ML-r²SCAN gives the Nb<sub>2</sub>W<sub>3</sub>Mo<sub>6</sub> (111) surface in C2/m a work function of 4.17 eV.